Rough figures, taken from calculations and perturbed at random.

Evaluating the E(solute at interface) − E(solute in bulk GaAs) for the Mg-on-Al or Mg-on-Ga substitutional defect at the interface of Al₀.₅Ga₀.₅As on (001) GaAs (impurity sheet density 1.56×10¹⁴ cm⁻²) with approximate HSE06 hybrid DFT gives about -0.01 eV.
We consider C replacing N at the interface between Al₀.₂₅Ga₀.₇₅N and the GaN(0001) substrate (impurity sheet density 2.85×10¹⁴ cm⁻²), for which the approximate r2SCAN meta-GGA E(solute at interface) − E(solute in bulk Al₀.₂₅Ga₀.₇₅N) is -0.4 eV.
For the E(solute at interface) − E(solute in bulk Si₀.₇₅Ge₀.₂₅) for an interfacial C_Ge or C_Si defect in the Si₀.₇₅Ge₀.₂₅/Si(001) heterostructure (impurity sheet density 0.42×10¹⁴ cm⁻²) (remark: the alloy is an ordered stand-in), the approximate r2SCAN meta-GGA value is about -0.09 eV.
In the case of H as an interstitial at the interface of Si0.5Ge0.5 on Ge(001) (1.55×10¹⁴ per cm²) (remark: the alloy is an ordered stand-in), the E(solute at interface) − E(solute in bulk Si₀.₅Ge₀.₅) from approximate r2SCAN meta-GGA is 0.06 eV.
The entry for substitutional Bi on Ge or Si sites at the Si/Si₀.₇₅Ge₀.₂₅(001) heterointerface (impurity sheet density 0.83×10¹⁴ cm⁻²) (remark: the alloy is an ordered stand-in) records the approximate r2SCAN meta-GGA energy of segregation from the silicon interior to the interface as -0.03 eV.
For the energy of segregation from the silicon interior to the interface of interstitial fluorine at the interface of silicon grown on (001)-oriented Si₀.₇₅Ge₀.₂₅ (impurity sheet density 1.66×10¹⁴ cm⁻²) (remark: the alloy is an ordered stand-in), approximate HSE06 hybrid DFT yields about 0.0 eV.
Approximate r2SCAN meta-GGA E(solute at interface) − E(solute in bulk GaAs) for Al in place of Ga or In at the interface of In0.5Ga0.5P on GaAs(001) (1.56×10¹⁴ per cm²): -0.07 eV.
In approximate HSE06 hybrid DFT, the E(solute at interface) − E(solute in bulk Si₀.₂₅Ge₀.₇₅) associated with Al in place of Ge or Si at the interface of Ge on Si0.25Ge0.75(001) (1.59×10¹⁴ per cm²) (remark: the alloy is an ordered stand-in) is about -0.1 eV.
With the approximate r2SCAN meta-GGA functional, the E(solute at interface) − E(solute in bulk GaN) for interstitial Cu at the AlN/GaN(0001) interface (impurity sheet density 2.85×10¹⁴ cm⁻²) works out to 0.19 eV.
Note that the approximate r2SCAN meta-GGA E(solute at interface) − E(solute in bulk Si₀.₅Ge₀.₅) for an interfacial Ga_Ge or Ga_Si defect in the Si₀.₅Ge₀.₅/Si(001) heterostructure (impurity sheet density 1.69×10¹⁴ cm⁻²) (remark: the alloy is an ordered stand-in) is about 0.07 eV.
For an interfacial B_Ge or B_Si defect in the Si₀.₅Ge₀.₅/Si(110) heterostructure (impurity sheet density 0.6×10¹⁴ cm⁻²) (remark: the alloy is an ordered stand-in), we find the approximate r2SCAN meta-GGA energy of segregation from the silicon interior to the interface to be about -0.2 eV.
Using approximate r2SCAN meta-GGA, we find that the E(solute at interface) − E(solute in bulk GaAs) for the Si-on-Ga or Si-on-In substitutional defect at the interface of In₀.₂₅Ga₀.₇₅As on (001) GaAs (impurity sheet density 0.78×10¹⁴ cm⁻²) is about -0.03 eV.
Based on approximate HSE06 hybrid DFT, the E(solute at interface) − E(solute in bulk Si₀.₇₅Ge₀.₂₅) for Li as an interstitial at the interface of Si0.75Ge0.25 on Si(110) (1.19×10¹⁴ per cm²) (remark: the alloy is an ordered stand-in) is estimated at 0.0 eV.
The energy of segregation from the silicon interior to the interface for an interfacial Pb_Ge or Pb_Si defect in the Si₀.₅Ge₀.₅/Si(111) heterostructure (impurity sheet density 1.95×10¹⁴ cm⁻²) (remark: the alloy is an ordered stand-in), according to approximate HSE06 hybrid DFT, is about 0.0 eV.
In the case of O replacing As at the interface between AlAs and the GaAs(001) substrate (impurity sheet density 1.56×10¹⁴ cm⁻²) (remark: a nearly equal site gives another shift), the E(solute at interface) − E(solute in bulk AlAs) from approximate HSE06 hybrid DFT is about -0.02 eV.
With approximate r2SCAN meta-GGA, the E(solute at interface) − E(solute in bulk GaAs) for interstitial F at the GaAs/Ge(001) interface (impurity sheet density 0.78×10¹⁴ cm⁻²) is about -0.21 eV.
